Hg2ZnTe2S [Cmc21], at 300 kelvin by ML-r2SCAN+rVV10 -> phonon thermal conductivity of the isotopically pure crystal 0.5 W m-1 K-1
Zr(0001) on Ca-ended CaSnO3(010) (orthorhombic perovskite structure) by ML-r2SCAN+rVV10 with HSE06 band edges -> Schottky barrier to the conduction band 0.0 eV